Note: every value here is a machine-learned estimate of the named method's result; none was calculated or measured. Some random noise has been added.

Evaluating the solute segregation energy (energy with the dopant at its preferred interface site less that with it in the semiconductor) for Zn at a site normally held by Si located at the Si(110)/EuSi2 boundary (remark: an idealized interface) with estimated r2SCAN meta-GGA gives -2.0 eV.
System: a single Pt interstitial at the interface of Si(110) with an overlayer of Be5Au (remark: an idealized interface); functional: estimated r2SCAN meta-GGA; energy of segregation (dopant at the optimal interface site minus dopant in the semiconductor): -2.32 eV.
[estimated r2SCAN meta-GGA] The bulk-to-interface segregation energy for Sn occupying one Si site at the junction of Ta5Si3 (relaxed from COD 1528331) and Si(111) (remark: an idealized interface) is -0.1 eV.
Using estimated r2SCAN meta-GGA, we find that the segregation energy for interstitial Au at the buried interface of Eu-covered Ge(001) (remark: an idealized interface) is -2.8 eV.
Entry for one Au atom in an interstitial position at the interface of Si(001) with an overlayer of YPt2 (remark: an idealized interface): estimated r2SCAN meta-GGA dopant segregation energy (positive if the dopant prefers the semiconductor interior to every interface site) = about -2.35 eV.
For an interstitial Ti atom at the YSi/SiGe(110) interface (remark: an idealized interface), estimated r2SCAN meta-GGA gives the segregation energy (energy change on moving the dopant from inside the semiconductor to its most stable interface site) as -1.16 eV.
Next is the Sb-on-Ge substitution at the junction of PtGa2 and Ge(111) (remark: an idealized interface), where estimated r2SCAN meta-GGA puts the interfacial segregation energy at -1.1 eV.
Estimated r2SCAN meta-GGA | the Hf5Ge3/SiGe(001) heterointerface hosting As on a host lattice site (remark: an idealized interface) | dopant segregation energy (positive if the dopant prefers the semiconductor interior to every interface site) | -1.4 eV
According to estimated r2SCAN meta-GGA, the best-site segregation energy (interface minus semiconductor interior) for the Ta interstitial at the boundary between Si(111) and a film of Ni2B (relaxed from COD 1511265) (remark: an idealized interface) equals about -2.4 eV.
Estimated r2SCAN meta-GGA | Bi substituting for Si at the plane of contact between Ti (hcp) and Si(110) (remark: an idealized interface) | bulk-to-interface segregation energy | -1.2 eV
For the segregation energy (negative when the best interface site is more stable than a site inside the semiconductor) of NiSi2 (fluorite type) on Ge(111) with Nb at an interstitial site at the interface (remark: an idealized interface), estimated r2SCAN meta-GGA yields -3.9 eV.
This section concerns Sn at a site normally held by Ge where PdIn meets Ge(001) (remark: an idealized interface), whose segregation energy (best interface site versus semiconductor bulk, negative values favour pile-up) in estimated r2SCAN meta-GGA is -0.14 eV.
Within the estimated r2SCAN meta-GGA approximation, the segregation energy per dopant atom for an extra Mo atom between lattice sites at the interface of ScRh (relaxed from COD 2310892) on SiGe(110) (remark: an idealized interface) takes the value about -1.2 eV.
For an interface between Mo and Si(111) containing one Mn atom in an interstitial position (remark: an idealized interface), we find the estimated r2SCAN meta-GGA dopant segregation energy (best interface site relative to the semiconductor interior, negative if the interface is preferred) to be -1.62 eV.
Estimated segregation energy per dopant atom for the TaV2/Si(110) interface with Au at an interstitial site (remark: an idealized interface) (estimated r2SCAN meta-GGA): -3.10 eV.
Here the interfacial segregation energy for Bi on the Si sublattice in the interfacial region of Ta2Co (relaxed from COD 1524529)/Si(111) (remark: an idealized interface) is given by estimated r2SCAN meta-GGA as about -1.0 eV.
Based on estimated r2SCAN meta-GGA, the segregation energy (dopant energy at the best interface site minus that inside the semiconductor) for an interface between Mo2C (ζ-Fe2N type) and Si(110) containing Sb substituting for Si (remark: an idealized interface) is estimated at -0.8 eV.
